Estimated by a model fitted to DFT

surrogate r²SCAN+rVV10 run on ErAs(100) (Fm-3m)/Sb2AsS2(20-1) (C2/m) interface (remark: this method failed a lab check: work of separation) finished: work of separation W_sep = 0.64 J/m²
surrogate r²SCAN+rVV10 run on Fm-3m VH2(111) on Fddd Ag2SeO4(001) (remark: this method failed a lab check: work of separation) finished: work of separation W_sep = 1.44 J/m²
surrogate r²SCAN+rVV10 run on Pd(100) (Fm-3m)/Nb(110) (Im-3m) interface finished: work of separation W_sep = 5.32 J/m²
surrogate r²SCAN+rVV10 run on Sr-ended SrHfO3(010) with a Pb(111) overlayer (remark: this method failed a lab check: a work of adhesion's change between two substrates) finished: work of separation W_sep = 0.57 J/m²
surrogate r²SCAN+rVV10 run on Pd3Sn(110) (Pm-3m)/CuInS2(110) (I-42d) interface (remark: this method failed a lab check: work of separation) finished: work of separation W_sep = 1.88 J/m²
surrogate r²SCAN+rVV10 run on P-3m1 Co2AlSi2(0001) on Fm-3m LaMg3(111) finished: work of separation W_sep = 3.04 J/m²
surrogate r²SCAN+rVV10 run on Cu(100) (Fm-3m)/KF(100) (Fm-3m) interface (remark: this method failed a lab check: work of separation) finished: work of separation W_sep = 0.32 J/m²
surrogate r²SCAN+rVV10 run on Rb2PtC2(10-10) (P-3m1)/SrTe(100) (Fm-3m) interface finished: work of separation W_sep = 0.19 J/m²